ML estimates for real and hypothetical materials (not simulated directly):

With ML-DFT-r2SCAN, we obtain for orthorhombic Ba4Ag3Br [Cmmm] a plasma frequency of 2.55 eV.

With ML-DFT-r2SCAN, we obtain for orthorhombic Fr2SnO3 [Cmcm] a hole mass of 4.5 m_e.

With ML-DFT-r2SCAN, we obtain for triclinic C9H9NO3S [P-1] an electronic permittivity by r2SCAN of 2.91.

Calculations on amorphous B22Fe52Si26 with ML-DFT-r2SCAN (remark: a learned potential made the glass) yield a density of 6.22 g/cm³.

With ML-r2SCAN+rVV10, we obtain for amorphous Hf38Ti35Al27 oxide (remark: a learned potential made the glass) a Young's modulus of 142 GPa.

With ML-DFT-r2SCAN, we obtain for amorphous Al0.69Si0.15Ba0.11Hf0.05O1.545 (remark: a learned potential made the glass) a static dielectric constant of 8.8.

With ML-DFT-r2SCAN, we obtain for the (111) surface of ZnNiB2O5 [P-1] an ionization energy of 5.98 eV.

Calculations on a substitutional Cl impurity at the S site (ClS) in monoclinic Na2HfS3 [C2/c] with ML-r2SCAN+rVV10 with HSE06 band edges (remark: further charges may be stable) yield a transition level above valence band (+1/0) of 2.69 eV.

Calculations on amorphous SiO2/HfO2 with a mixed-oxide dipole layer (75% Pb, 25% La) with ML-DFT-r2SCAN (remark: a learned potential made the glass; this method failed a lab check; the HfO2 is largely crystalline) yield a threshold shift of -0.849 V.

Calculations on Mo(110) on HfSiO4(101) (zircon structure) with ML-r2SCAN+rVV10 (remark: this method failed a lab check) yield a work of separation of 1.68 J/m².

Calculations on Hf/Ca site exchange in cubic Ca6HfO8 [Fm-3m] (charge: 0) with ML-DFT-r2SCAN yield an energy to exchange two nearby atoms of 1.85 eV.

Calculations on hexagonal Zr3AlC2 [P63/mmc] with ML-DFT-r2SCAN yield an estimated band gap of 0.00 eV.